- ordered Mg0.2Zn0.8Te (space group I-4m2, no. 119), native Te interstitial, in the growth that favours it most: ML-r2SCAN+rVV10 with HSE06 band edges (remark: further charges may be stable) formation energy at the VBM for charge state +2 1.8 eV